Machine-learning estimates, not calculations

Task: estimate the surrogate HSE06 result for a nearest-neighbor pair of an extra, interstitial nitrogen atom and substitutional selenium on the oxygen sublattice in theta-Al2O3.
Answer: binding energy for all-neutral constituents 0.08 eV

Task: estimate the ML-predicted HSE06 result for the Mg_Hf-Te_O complex in ferroelectric orthorhombic HfO2.
Answer: binding energy at E_F = the conduction band's bottom 0.09 eV

Task: estimate the estimated HSE06 result for the Pt_Si-Ni_i pair in diamond cubic Si (Fd-3m).
Answer: binding energy (Fermi level at the valence band's top) 0.34 eV

Task: estimate the ML-estimated HSE06 result for Br on O's site next to N on O's site in α-quartz SiO2 (P3221).
Answer: binding energy (positive if they attract) (Fermi level at mid-gap) 1.88 eV